1. RaSnTeO6 (space group P-31c): ML-r2SCAN shifted to the HSE06 gap ordinary-ray index of refraction at a wavelength of 589 nm 1.82
2. CdF₁₀Sc₂Sr (space group I4/mmm, tetragonal): ML-r2SCAN shifted to the HSE06 gap ordinary-ray index of refraction at a wavelength of 589 nm 1.54
3. O₆PtRhSr₃ (space group R3̄c, rhombohedral): ML-r2SCAN shifted to the HSE06 gap ordinary-ray index of refraction at a wavelength of 589 nm 2.14
4. ScMoF6 (space group R-3): ML-r2SCAN+U shifted to the HSE06 gap ordinary-ray index of refraction at a wavelength of 589 nm 1.56
5. NiO₃Si (space group R3̄, rhombohedral): ML-r2SCAN shifted to the HSE06 gap ordinary-ray index of refraction at a wavelength of 589 nm 1.87
6. PbSnF6 (space group P312): ML-r2SCAN shifted to the HSE06 gap ordinary-ray index of refraction at a wavelength of 589 nm 1.60
7. CuO₉Si₃W (space group P6̄c2, hexagonal): ML-r2SCAN shifted to the HSE06 gap ordinary-ray index of refraction at a wavelength of 589 nm 1.78
8. BaFe₂O₆Zn₂ (space group I4/mmm, tetragonal): ML-r2SCAN+U shifted to the HSE06 gap ordinary-ray index of refraction at a wavelength of 589 nm 2.14